Machine-learning estimates, not calculations

When Pm-3m LaZn(100) on P-43m Cu3NbSe4(100) is calculated with ML-r2SCAN+rVV10 (remark: this method failed a lab check: work of separation), the work of separation is 1.85 J/m².
We ran ML-r2SCAN+rVV10 on Y2C(0001) (R-3m) on Cu2CdSnTe4(001) (I-42m) (remark: this method failed a lab check: work of separation) and found that its work of separation is 2.11 J/m².
When Al(001) on Nb2O5(110) (B-type pentoxide structure) is calculated with ML-r2SCAN+rVV10 (remark: this method failed a lab check: a work of adhesion's change between two substrates), the work of separation is 1.26 J/m².
When Ir(100) (Fm-3m) on Xe(111) (Fm-3m) is calculated with ML-r2SCAN+rVV10 (remark: this method failed a lab check: work of separation), the work of separation is 0.34 J/m².
We ran ML-r2SCAN+rVV10 on the interface between Zr(0001) and PtCoO2(01−12) (delafossite structure) (remark: this method has passed no lab check, and failed one on pairs that react) and found that its work of separation is 4.43 J/m².
When RuO2(100) (P42/mnm) on BaMg2As2(0001) (P-3m1) is calculated with ML-r2SCAN+rVV10 (remark: this method failed a lab check: work of separation), the work of separation is 1.32 J/m².
When CoPt(001) (P4/mmm) on KSmS2(0001) (R-3m) is calculated with ML-r2SCAN+rVV10 (remark: this method failed a lab check: work of separation), the work of separation is 0.45 J/m².
When R32 Ni3S2(21-31) on Fm-3m Al(111) is calculated with ML-r2SCAN+rVV10, the work of separation is 1.46 J/m².
When W(100) (Pm-3n) on Ti6Ge5(010) (Ibam) is calculated with ML-r2SCAN+rVV10, the work of separation is 4.65 J/m².
We ran ML-r2SCAN+rVV10 on Hf2S(10-12) (P63/mmc) on CdS(10-10) (P63mc) (remark: this method failed a lab check: work of separation) and found that its work of separation is 2.24 J/m².
We ran ML-r2SCAN+rVV10 on ZnSnP2(110) (I-42d) on K2HgO2(001) (I4/mmm) and found that its work of separation is 0.34 J/m².
We ran ML-r2SCAN+rVV10 on P63/mmc Zr2InN(0001) on Fd-3m LaRh2(100) and found that its work of separation is 3.78 J/m².
When P63/mmc Zr2InN(0001) on P63/mmc Ti2InN(0001) is calculated with ML-r2SCAN+rVV10, the work of separation is 4.02 J/m².
When CoGa3(100) (P42/mnm) on Ho(0001) (P63/mmc) is calculated with ML-r2SCAN+rVV10, the work of separation is 3.26 J/m².
When V2B3(111) (Cmcm) on InTe(111) (Fm-3m) is calculated with ML-r2SCAN+rVV10, the work of separation is 1.56 J/m².
When LaAlO3(01-12) (R-3c) on TmOI(001) (P4/nmm) is calculated with ML-r2SCAN+rVV10, the work of separation is 0.42 J/m².
We ran ML-r2SCAN+rVV10 on Ru(0001) (P63/mmc) on WSi2(101) (I4/mmm) and found that its work of separation is 4.74 J/m².
When the interface between NiAl(110) and IrO2(100) (rutile structure) is calculated with ML-r2SCAN+rVV10 (remark: this method has passed no lab check, and failed one on pairs that react), the work of separation is 3.32 J/m².
When ScGe(111) (Cmcm) on NbIr3(110) (Pm-3m) is calculated with ML-r2SCAN+rVV10, the work of separation is 4.01 J/m².
We ran ML-r2SCAN+rVV10 on NiSi2(110) (Fm-3m) on ScRh3(110) (Pm-3m) and found that its work of separation is 4.36 J/m².
When the interface between K(110) and TiO2(110) (rutile structure) is calculated with ML-r2SCAN+rVV10 (remark: this method failed a lab check: a work of adhesion's change between two substrates), the work of separation is 1.32 J/m².
We ran ML-r2SCAN+rVV10 on P-6m2 WC(11-20) on P-6m2 GaSe(0001) (remark: this method failed a lab check: work of separation) and found that its work of separation is 0.76 J/m².
We ran ML-r2SCAN+rVV10 on TaRu(101) (P4/mmm) on CdAs2O6(10-11) (P-31m) (remark: this method failed a lab check: work of separation) and found that its work of separation is 3.37 J/m².
We ran ML-r2SCAN+rVV10 on the interface between Al3Sc(111) and V-terminated VB2(0001) (aluminium diboride structure) (remark: this method has passed no lab check, and failed one on pairs that react) and found that its work of separation is 4.12 J/m².
We ran ML-r2SCAN+rVV10 on SrSe(100) (Fm-3m) on CdSe(10-10) (P63mc) and found that its work of separation is 0.42 J/m².
We ran ML-r2SCAN+rVV10 on Pm-3m MgAg(100) on P63/mmc RhTe(10-10) and found that its work of separation is 1.5 J/m².
We ran ML-r2SCAN+rVV10 on SrAg5(0001) (P6/mmm) on Pd2Si(0001) (P-62m) and found that its work of separation is 2.38 J/m².
We ran ML-r2SCAN+rVV10 on the interface between W(110) and Al-terminated AlB2(0001) (aluminium diboride structure) (remark: this method has passed no lab check, and failed one on pairs that react) and found that its work of separation is 4.87 J/m².
When Pm-3m LaSn3(111) on Fm-3m K2PdCl6(111) is calculated with ML-r2SCAN+rVV10 (remark: this method failed a lab check: work of separation), the work of separation is 1.14 J/m².
When I41/amd TiO2(112) on Cm InGa3N4(010) [wurtzite (11-20)] is calculated with ML-r2SCAN+rVV10, the work of separation is 2 J/m².
When Ru(0001) (P63/mmc) on ZrMo2(111) (Fd-3m) is calculated with ML-r2SCAN+rVV10, the work of separation is 5.83 J/m².
We ran ML-r2SCAN+rVV10 on the interface between CuZn(110) and Li-terminated LiAlO2(101) (γ-LiAlO2 structure) (remark: this method failed a lab check: a work of adhesion's change between two substrates) and found that its work of separation is 0.69 J/m².